Neural-network predictions for known or invented materials (not calculations)

compound, space group, theory, result
ordered Mg0.5Zn0.5Se, P-4m2, ML-r²SCAN+rVV10, vibrational free energy F_vib at T = 298 K -23 meV/atom
Ca24FeRu5S36, P-3, ML-DFT-r2SCAN, ρ 3.03 g/cc